Properties predicted by machine learning for possibly hypothetical materials (not simulated directly):

Mn3Zn2CoP2O11 in R-3m by ML-r²SCAN+U → E_f -2.13 eV/atom
tetragonal TiMn4Al3 in P4/mmm by ML-r2SCAN → intraband plasma frequency 4.02 eV
orthorhombic Zn2SnSiN4 in Pmn2_1, substitutional lithium impurity at the zinc site (LiZn) by ML-r²SCAN with HSE06 band edges (remark: further charges may be stable) → (+/0) charge transition level above the VBM 0.01 eV
cubic TlZn2TaO6 in Fm-3m, (2 1 0) face by ML-r2SCAN → VBM depth below vacuum 6.44 eV
Te71Se19Zr10 glass by ML-r²SCAN with HSE06's shift (remark: a learned potential made the glass; this method failed a lab check) → estimated Tauc gap 0.67 eV
hexagonal BN(0001) deposited on rhombohedral Sr2NI(10-14) by ML-r²SCAN+rVV10 (remark: this method failed a lab check) → separation work 0.33 J m⁻²
Cu2ZnGeSe2S2 in Pmn21, Mg on Cu's site by ML-HSE06 (remark: further charges may be stable) → (+/0) charge transition level above the VBM 1.43 eV
amorphous B64N18Zr18 oxide by ML-r²SCAN+rVV10 (remark: a learned potential made the glass) → Young's modulus of elasticity 51.1 GPa
amorphous Nb40Bi30Ca22Ba8 oxide by ML-r²SCAN with HSE06's shift (remark: a learned potential made the glass; this method failed a lab check) → estimated Tauc gap 3.91 eV
HfO2-Nb2O5-SiO2 glass (molar ratio 50.9:24.2:24.8) by ML-r2SCAN (remark: a learned potential made the glass) → static dielectric constant 15.0
TiSi11 in Cmmm by ML-r2SCAN → bulk modulus B_0 97 GPa
MgSnAs2 in P41212 by ML-r²SCAN+rVV10 → estimated band gap 1.01 eV
monoclinic La4Rh2Zn5 in P2/m by ML-r2SCAN → intraband plasma frequency 3.29 eV
tetragonal InSbTe2 in P4/mmm by ML-r²SCAN+rVV10 → estimated band gap 0.00 eV
tetragonal Ac2TeSe2 in I-42d, substitutional chlorine impurity at the selenium site (ClSe) by ML-r²SCAN with HSE06 band edges (remark: further charges may be stable) → (+/0) charge transition level above the VBM 2.20 eV
AlP(001)/ZrGe interface by ML-r²SCAN with HSE06 band edges (remark: this method failed a lab check) → Schottky barrier to the conduction band 0.49 eV
orthorhombic CrGa2FeNi2Sn2Pt8 in Amm2 by ML-r2SCAN → intraband plasma frequency 2.99 eV
cubic U in Fm-3m, Al in dilute solid solution by ML-r2SCAN → solution energy referenced to the solute's elemental chemical potential -0.53 eV
YNi on 6H-SiC(000-1) by ML-r²SCAN with HSE06 band edges (remark: this method failed a lab check) → Schottky barrier to the conduction band 1.53 eV
Ge/In0.625Al0.375As0.375P0.625 heterojunction on GaAs(110) by ML-HSE06 with spin–orbit coupling (remark: this method failed a lab check) → band offset CBM(In0.625Al0.375As0.375P0.625) − CBM(Ge) 0.16 eV
tetragonal Ga2AsP(100) [zincblende (110)]/fluorite CaF2(110) junction by ML-r²SCAN+rVV10 with HSE06 band edges → band offset VBM(Ga2AsP) − VBM(CaF2) 5.94 eV
MoTe2 monolayer supported on PtTe2 by ML-r²SCAN+rVV10 → work of adhesion W_adh for rigid separation 0.28 J m⁻²
Fm-3m BaO(100) on R-3m KHoS2(10-11) by ML-r²SCAN+rVV10 with HSE06 band edges (remark: 4f levels left out) → band offset VBM(BaO) − VBM(KHoS2) 1.45 eV
monoclinic TlPbBrF2 in Cm by ML-r²SCAN+rVV10 → m_h 1.29 m_0